Estimates for ideal, clean interfaces

According to estimated r2SCAN+rVV10, TaN(10-10) [P-6m2]/LiRhO2(10-14) (remark: this method failed a lab check: work of separation) has a W_sep of 3.1 J/m^2.
According to estimated r2SCAN+rVV10, CoO-terminated PtCoO2(01−11) (delafossite type) covered by Nb(110) (remark: this method has passed no lab check, and failed one on pairs that react) has a W_sep of 4 J/m^2.
At the estimated r2SCAN+rVV10 level, NbP(103)/cubic C(100) (remark: this method failed a lab check: work of separation) shows a W_sep of 2.9 J/m^2.
At the estimated r2SCAN+rVV10 level, In(101)/FePt(100) shows a W_sep of 2.9 J/m^2.
According to estimated r2SCAN+rVV10, CoGe(100)/hexagonal MoS2(0001) (remark: this method failed a lab check: work of separation) has a W_sep of 0.7 J/m^2.
At the estimated r2SCAN+rVV10 level, Ag2BaSnSe4(010)/BaSe3(100) shows a W_sep of 0.5 J/m^2.
According to estimated r2SCAN+rVV10, I4/mmm Pt2Si(101) on P-3m1 PtS2(0001) (remark: this method failed a lab check: work of separation) has a W_sep of 0.9 J/m^2.
At the estimated r2SCAN+rVV10 level, Au(100)/tetragonal GeO2(100) (remark: this method failed a lab check: work of separation) shows a W_sep of 0.6 J/m^2.
At the estimated r2SCAN+rVV10 level, Ru2Si(010)/ScB2(10-11) shows a W_sep of 4.4 J/m^2.
At the estimated r2SCAN+rVV10 level, TaMoN(001)/HfB2(10-11) shows a W_sep of 2.4 J/m^2.
According to estimated r2SCAN+rVV10, CoPt(100)/ZrB2(11-20) has a W_sep of 4.9 J/m^2.
At the estimated r2SCAN+rVV10 level, Nb2GaC(0001)/K3Sb(0001) (remark: this method failed a lab check: work of separation) shows a W_sep of 1.5 J/m^2.
At the estimated r2SCAN+rVV10 level, CuS(0001)/Sn(100) shows a W_sep of 1.1 J/m^2.
At the estimated r2SCAN+rVV10 level, NdMg2(110)/CoO(100) (remark: this method failed a lab check: work of separation) shows a W_sep of 1.7 J/m^2.
According to estimated r2SCAN+rVV10, ScSe(100)/WC(10-10) has a W_sep of 2.7 J/m^2.
According to estimated r2SCAN+rVV10, Cu(100)/GaF3(01-12) (remark: this method failed a lab check: work of separation) has a W_sep of 0.6 J/m^2.